# Predictions of a model fitted to DFT for real and hypothetical materials

[ML-r2SCAN] Al2V6Fe12Ge3W in P2/m (remark: probably metallic, and in good metals electrons carry most of the heat): minimum lattice thermal conductivity = 1.41 W/(m K)
[ML-r2SCAN] SrMg6Al6 in Immm: resistivity times mean free path along best axis = 12.0 ×10⁻¹⁶ Ω m²